Surrogate-model predictions

{"formula": "alpha-quartz silicon(IV) oxide", "case": "Y(Si)–Y(Si)", "xc": "ML-predicted hybrid DFT (HSE06)", "pair binding energy for p-type limit, E_F = E_v (energy released on pairing) [eV]": 1.04}